{"compound": "TaV2 on SiGe(001)", "method": "ML-DFT (r2SCAN)", "interface energy [J/m²]": 0.25}
{"compound": "Rh2Sn on AlGaN2(0001)", "method": "ML-DFT (r2SCAN)", "interface energy [J/m²]": 1.64}
{"compound": "Sc on Ga2AsP(110)", "method": "ML-DFT (r2SCAN)", "interface energy [J/m²]": -3.15}
{"compound": "PtSn/diamond(001)", "method": "ML-DFT (r2SCAN)", "interface energy [J/m²]": 4.63}
{"compound": "IrGa/GaSb(110)", "method": "ML-DFT (r2SCAN)", "interface energy [J/m²]": 0.57}
{"compound": "Pd3Sn/Ga2AsP(001)", "method": "ML-DFT (r2SCAN)", "interface energy [J/m²]": 0.62}
{"compound": "Ca2N/AlP(110)", "method": "ML-DFT (r2SCAN)", "interface energy [J/m²]": -0.13}
{"compound": "TiIr/Ga2AsSb(001)", "method": "ML-DFT (r2SCAN)", "interface energy [J/m²]": 0.76}
{"compound": "NiGa on BP(110)", "method": "ML-DFT (r2SCAN)", "interface energy [J/m²]": 1.64}
{"compound": "TiAl on ZnSe(001)", "method": "ML-DFT (r2SCAN)", "interface energy [J/m²]": 0.25}
{"compound": "Yb3Ge5/Ga2AsSb(001)", "method": "ML-DFT (r2SCAN)", "interface energy [J/m²]": 0.24}
{"compound": "Zr2Si/F-terminated diamond(111)", "method": "ML-DFT (r2SCAN)", "interface energy [J/m²]": -3.84}